Estimates only: a machine-learned model predicted what each named method would give, and no value below is a calculation or measurement. Some random noise has been added.

The ML-predicted HSE06 prediction for the pair binding energy for neutral pair from neutral constituents (positive if bound) of Ca on Ge's site next to Pd on Ge's site in zinc-blende SiGe (F-43m, an ordered alloy) is 1.3 eV.
[ML-predicted HSE06] The incremental binding energy (separate cluster and interstitial minus the combined complex, all neutral) for an extra Ti atom between lattice sites added to a dopant-vacancy complex of composition P4V in silicon is 1.9 eV.
System: a layer of Na(110) on a substrate of LaAlO₃(101̄0) (rhombohedral perovskite structure) with 8.6 atoms/nm² of H sandwiched between them (remark: not checked against measurements); functional: ML-predicted r²SCAN; work of separation (relaxed separated slabs minus the joined interface, per unit area, with the impurity on its preferred side): 1.03 J/m².
The entry for Au(001) on TiN(001) (rock salt structure) with 7.5e14 atoms/cm² of Cr trapped beneath the film (remark: this method has passed no lab check, and failed one on pairs that react) records the ML-predicted r²SCAN+rVV10 work of separation as 2.7 J/m².
Turning to As on Ge's site next to Cu on Ge's site in diamond-cubic Ge (Fd-3m), the ML-predicted HSE06 binding energy Eb for neutral pair from neutral constituents (positive = bound) amounts to about 1.4 eV.
System: a pair made of Sn-site Cr and Sn-site Cd in cassiterite (tin(IV) oxide); functional: ML-predicted HSE06; association energy (positive means attraction) for neutral defects: about 2.3 eV.
In the ML-predicted HSE06 description of silicon-I containing interstitial Cl attached to a vacancy decorated with three B on adjacent substitutional sites, the incremental binding energy (separate cluster and interstitial minus the combined complex, all neutral) is 5.2 eV.
Method: ML-predicted HSE06; property: E_bind (isolated defects minus complex) for neutral defects; structure: the (V_{O} + Ca_{Ti}) complex in rutile titanium dioxide; value: 4.28 eV.
